Q: What does ML-r2SCAN+rVV10 with HSE06 band edges give for Pd (110)/monolayer antimonene (remark: this method failed a lab check)?
A: The n-SBH is 1.03 eV.

Q: What does ML-r2SCAN+rVV10 with HSE06 band edges give for monolayer MoTe2 on IrO2(110) (remark: this method failed a lab check)?
A: The n-SBH is 1.27 eV.

Task: estimate the ML-r2SCAN+rVV10 with HSE06 band edges result for Sb (0001)/monolayer MoS2 (remark: this method failed a lab check).
Answer: n-SBH 0.21 eV

Task: estimate the ML-r2SCAN+rVV10 with HSE06 band edges result for Co (10-10)/monolayer PtS2 (remark: this method failed a lab check).
Answer: n-SBH 1.31 eV

Task: estimate the ML-r2SCAN+rVV10 with HSE06 band edges result for monolayer SnS on Zn(0001) (remark: this method failed a lab check).
Answer: n-SBH 0.89 eV

Q: What does ML-r2SCAN+rVV10 with HSE06 band edges give for As (01-12)/monolayer GaTe (remark: this method failed a lab check)?
A: The n-SBH is 0.82 eV.

Task: estimate the ML-r2SCAN+rVV10 with HSE06 band edges result for monolayer SnS on Sb(0001) (remark: this method failed a lab check).
Answer: n-SBH 1.09 eV

Q: What does ML-r2SCAN+rVV10 with HSE06 band edges give for Cu3Au (111)/monolayer WSSe (S side down) (remark: this method failed a lab check)?
A: The n-SBH is 0.47 eV.

Task: estimate the ML-r2SCAN+rVV10 with HSE06 band edges result for CoSi2 (111)/monolayer HfSe2 (remark: this method failed a lab check).
Answer: n-SBH 0.29 eV

Task: estimate the ML-r2SCAN+rVV10 with HSE06 band edges result for Ru (11-20)/monolayer Bi2Se3 (remark: this method failed a lab check).
Answer: n-SBH -0.45 eV

Q: What does ML-r2SCAN+rVV10 with HSE06 band edges give for CoSi2 (111)/monolayer MoTe2 (remark: this method failed a lab check)?
A: The n-SBH is 1.08 eV.

Task: estimate the ML-r2SCAN+rVV10 with HSE06 band edges result for Td-MoTe2/monolayer MoSSe (S side down) (remark: this method failed a lab check).
Answer: n-SBH 0.42 eV

Task: estimate the ML-r2SCAN+rVV10 with HSE06 band edges result for Pb (111)/monolayer TiS3 (remark: this method failed a lab check).
Answer: n-SBH 0.19 eV

Q: What does ML-r2SCAN+rVV10 with HSE06 band edges give for IrO2 (110)/monolayer BiOBr (remark: this method failed a lab check)?
A: The n-SBH is 0.07 eV.

Q: What does ML-r2SCAN+rVV10 with HSE06 band edges give for Ti (10-11)/monolayer SnO (remark: this method failed a lab check)?
A: The n-SBH is 1.73 eV.

Task: estimate the ML-r2SCAN+rVV10 with HSE06 band edges result for Cd (10-10)/monolayer HfS2 (remark: this method failed a lab check).
Answer: n-SBH 0.25 eV

Q: What does ML-r2SCAN+rVV10 with HSE06 band edges give for ZrSiS/monolayer WSSe (Se side down) (remark: this method failed a lab check)?
A: The n-SBH is 1.56 eV.

Q: What does ML-r2SCAN+rVV10 with HSE06 band edges give for Ni (110)/monolayer HfS2 (remark: this method failed a lab check)?
A: The n-SBH is 0.42 eV.

Task: estimate the ML-r2SCAN+rVV10 with HSE06 band edges result for CuZn (110)/monolayer TiS3 (remark: this method failed a lab check).
Answer: n-SBH 0.18 eV

Task: estimate the ML-r2SCAN+rVV10 with HSE06 band edges result for Nb (110)/monolayer Bi2Te3 (remark: this method failed a lab check).
Answer: n-SBH -0.62 eV

Task: estimate the ML-r2SCAN+rVV10 with HSE06 band edges result for monolayer PdSe2 on TiS2 (remark: this method failed a lab check).
Answer: n-SBH 1.77 eV

Q: What does ML-r2SCAN+rVV10 with HSE06 band edges give for Pt (111)/monolayer HfSe2 (remark: this method failed a lab check)?
A: The n-SBH is 0.49 eV.

Q: What does ML-r2SCAN+rVV10 with HSE06 band edges give for monolayer antimonene on Au(110) (remark: this method failed a lab check)?
A: The n-SBH is 0.73 eV.

Q: What does ML-r2SCAN+rVV10 with HSE06 band edges give for NbN (100)/monolayer InSe (remark: this method failed a lab check)?
A: The n-SBH is 0.27 eV.

Task: estimate the ML-r2SCAN+rVV10 with HSE06 band edges result for Pd (100)/monolayer α-In2Se3 (octahedral In down) (remark: this method failed a lab check).
Answer: n-SBH -0.15 eV

Task: estimate the ML-r2SCAN+rVV10 with HSE06 band edges result for monolayer Bi2Te3 on As(0001) (remark: this method failed a lab check).
Answer: n-SBH -0.57 eV

Task: estimate the ML-r2SCAN+rVV10 with HSE06 band edges result for Tl (10-10)/monolayer MoS2 (remark: this method failed a lab check).
Answer: n-SBH 0.24 eV

Q: What does ML-r2SCAN+rVV10 with HSE06 band edges give for Os (10-10)/monolayer PbI2 (remark: this method failed a lab check)?
A: The n-SBH is 0.22 eV.

Task: estimate the ML-r2SCAN+rVV10 with HSE06 band edges result for Ag (100)/monolayer ZrS2 (remark: this method failed a lab check).
Answer: n-SBH 0.31 eV

Q: What does ML-r2SCAN+rVV10 with HSE06 band edges give for monolayer PdSe2 on Cu(100) (remark: this method failed a lab check)?
A: The n-SBH is 0.89 eV.

Q: What does ML-r2SCAN+rVV10 with HSE06 band edges give for TiTe2/monolayer PdSe2 (remark: this method failed a lab check)?
A: The n-SBH is 1.28 eV.

Task: estimate the ML-r2SCAN+rVV10 with HSE06 band edges result for ZrN (100)/monolayer GaTe (remark: this method failed a lab check).
Answer: n-SBH 0.30 eV